Neither calculated nor measured, every value below is a machine-learned model's estimate of what the named method would find. Some random noise has been added.

With ML-predicted HSE06, the pairing energy (isolated neutral defects minus neutral pair, positive if bound) for the nearest-neighbour pair of the Ca-on-Sc substitution and the O monovacancy in bixbyite Sc2O3 is 3.9 eV.
The entry for Ni at a site normally held by Si with a single Au interstitial as its nearest neighbour in SiC (P63mc) records the ML-predicted HSE06 pairing energy (isolated neutral defects minus neutral pair, positive if bound) as 4.07 eV.
The ML-predicted HSE06 result for the pair binding energy of F at a site normally held by O paired with Si on the O sublattice at nearest-neighbour distance in rutile TiO2 (remark: all defects neutral) is about 0.83 eV.
Question: For Br substituting for Se in the first coordination shell of vanadium on the Mo sublattice in monolayer MoSe2 (remark: all defects neutral), what is the pair binding energy in ML-predicted HSE06? Answer: 2.2 eV.
